All values below are estimates from a machine-learned model of what the named method would give, not calculations or measurements. Some random noise has been added.

Question: For substitutional Si on the Ge site at the boundary between Ge(110) and a film of Er3Si5 (remark: an idealized interface), what is the interface segregation energy (referenced to the dopant inside the semiconductor, negative if the best interface site attracts it) in surrogate r2SCAN? Answer: about 0.13 eV.
Within surrogate r2SCAN, the segregation energy (minimum dopant energy over interface sites minus its energy within the semiconductor) for the H_i defect at the amorphous Ho0.7Si0.3O1.41N0.16/Ge(001) interface (remark: an idealized interface; a learned potential made the glass) comes to -2.3 eV.
Entry for an extra Mn atom between lattice sites where Y3Si5 (AlB2 type with ordered vacancies) meets SiGe(001) (remark: an idealized interface): surrogate r2SCAN interfacial segregation energy = about -2.1 eV.
Surrogate r2SCAN dopant segregation energy (positive if the dopant prefers the semiconductor interior to every interface site) for an interface between Re and Si(001) containing Mg occupying one Si site (remark: an idealized interface): about -3.5 eV.
Within the surrogate r2SCAN approximation, the segregation energy (minimum dopant energy over interface sites minus its energy within the semiconductor) for an extra Hf atom between lattice sites located at the Si(110)/Cr3Si boundary (remark: an idealized interface) takes the value -2.75 eV.
As for one Al atom in an interstitial position at the buried interface of VIr (relaxed from COD 2310206)-covered Si(111) (remark: an idealized interface), the segregation energy per dopant atom with surrogate r2SCAN comes out at -2.13 eV.
Note that the surrogate r2SCAN segregation energy (dopant energy at the best interface site minus that inside the semiconductor) for YZn3 on Si(110) with interstitial Na at the interface (remark: an idealized interface) is about -1.2 eV.
At the surrogate r2SCAN level, the energy of segregation (dopant at the optimal interface site minus dopant in the semiconductor) for one Cr atom in an interstitial position where Hf5Si3 meets Ge(111) (remark: an idealized interface) is -2.7 eV.
Surrogate r2SCAN segregation energy (dopant energy at the best interface site minus that inside the semiconductor) for the Ag interstitial at an interface site in the NbGe2 (CrSi2 type)/Ge(110) stack (remark: an idealized interface): -2.10 eV.
Using surrogate r2SCAN, we find that the best-site segregation energy for Ru on SiGe(110) with Pd at an interstitial site at the interface (remark: an idealized interface) is about -1.9 eV.
The surrogate r2SCAN data give the interfacial segregation energy (energy at the preferred interface site, taking the semiconductor interior as zero) for the Sb_Si substitutional defect at the boundary between Si(110) and a film of ScAg (remark: an idealized interface) as about -1.2 eV.
The surrogate r2SCAN value of the segregation energy per atom (most stable interface position minus a position inside the semiconductor) for substitutional Sb placed at the Ti3Au-on-Si(001) interface (remark: an idealized interface) is -1.0 eV.
Turning to a substitutional Ga atom at the boundary between Si(111) and a film of Mo3Si (remark: an idealized interface), the surrogate r2SCAN segregation energy (energy change on moving the dopant from inside the semiconductor to its most stable interface site) amounts to about -0.82 eV.
For the segregation energy per atom (most stable interface position minus a position inside the semiconductor) of ScGa3 on Ge(110) with a single Al interstitial at the interface (remark: an idealized interface), surrogate r2SCAN yields about -2.5 eV.
Using surrogate r2SCAN, we find that the interfacial segregation energy (energy at the preferred interface site, taking the semiconductor interior as zero) for interstitial B at the boundary between Ge(110) and a film of PtSi (remark: an idealized interface) is -2.2 eV.
For the interfacial segregation energy of the As_Si substitutional defect sitting between the Li (bcc) film and the Si(001) surface (remark: an idealized interface), surrogate r2SCAN yields -1.04 eV.
System: a substitutional C atom in the interfacial region of WGe2/Si(110) (remark: an idealized interface); functional: surrogate r2SCAN; interface segregation energy (referenced to the dopant inside the semiconductor, negative if the best interface site attracts it): -0.6 eV.
The table lists the surrogate r2SCAN interfacial dopant segregation energy for Mg substituting for Si at the interface of Si(110) with an overlayer of Nb3Rh (remark: an idealized interface) as -3.7 eV.
